{"compound": "hexagonal C", "space_group": "P6_3/mmc, No. 194", "system": "Sb as a dilute alloying solute", "method": "ML-r²SCAN+rVV10", "solution enthalpy referenced to the pure solute element [eV]": 7.3}
{"compound": "hexagonal Zr", "space_group": "P6_3/mmc, No. 194", "system": "Si as a dilute alloying solute", "method": "ML-r2SCAN meta-GGA", "solution enthalpy referenced to the pure solute element [eV]": -1.0}
{"compound": "Pt", "space_group": "Fm-3m", "system": "dilute Sn solute", "method": "ML-r2SCAN meta-GGA", "solution enthalpy referenced to the pure solute element [eV]": -1.4}